The numbers that follow are not calculations or measurements: all are machine-learned estimates of what the specified method would give. Some random noise has been added.

In this work, the interfacial segregation energy (energy at the preferred interface site, taking the semiconductor interior as zero) for substitutional germanium at the Ca/Si (111) interface (remark: an idealized interface) at the ML-r2SCAN meta-GGA level is about -0.2 eV.
In ML-r2SCAN meta-GGA, the segregation energy (energy change on moving the dopant from inside the semiconductor to its most stable interface site) associated with RuO2 on Si (001) with the scandium interstitial at the interface (remark: an idealized interface) is -3.79 eV.
As for Pt (001) on InTaO4 (010) (wolframite structure) with boron at 0.54 monolayer coverage where the two meet (remark: not checked against measurements), the relaxed separation work with ML-r2SCAN meta-GGA comes out at 1.69 J/m^2.
In the case of carbon occupying one Si site at the interface of Si0.6Ca0.4O1.16N0.29 on SiGe (001) (remark: an idealized interface; a learned potential made the glass), the segregation energy from ML-r2SCAN meta-GGA is -1.0 eV.
Entry for the oxygen interstitial at the Gd3Si5/Si (110) interface (remark: an idealized interface): ML-r2SCAN meta-GGA dopant segregation energy = -1.2 eV.
The ML-HSE06 hybrid DFT data give the complex binding energy (positive means attraction) for neutral defects for Fe on Si's site next to interstitial Cl in diamond cubic Si (Fd-3m) as 1.64 eV.
